According to ML-DFT-r2SCAN, FeGaInO4 (space group R3m) (remark: without LO-TO splitting) has a highest optical phonon frequency at Γ of 650 cm-1.
At the ML-DFT-r2SCAN level, K2ZnSb(SH)S3 (space group Fdd2) (remark: without LO-TO splitting) shows a highest optical phonon frequency at Γ of 2395 cm-1.
According to ML-DFT-r2SCAN, GaO9Ta3 (space group P2_1/c) (remark: without LO-TO splitting) has a highest optical phonon frequency at Γ of 954 cm-1.
According to ML-DFT-r2SCAN, Ba2SrWO6 (space group C2/m) (remark: without LO-TO splitting) has a highest optical phonon frequency at Γ of 809 cm-1.
At the ML-DFT-r2SCAN level, BaHf15O31 (space group P1) (remark: without LO-TO splitting) shows a highest optical phonon frequency at Γ of 791 cm-1.
At the ML-r2SCAN0 level, trigonal rubidium hexafluorogermanate (remark: without LO-TO splitting) shows a highest optical phonon frequency at Γ of 626 cm-1.
According to ML-r2SCAN+U, CaNi3O14Os3Sr2 (space group R-3) (remark: without LO-TO splitting) has a highest optical phonon frequency at Γ of 792 cm-1.
At the ML-DFT-HSE06 level, RaCrO4 (space group I41/amd) (remark: without LO-TO splitting) shows a highest optical phonon frequency at Γ of 957 cm-1.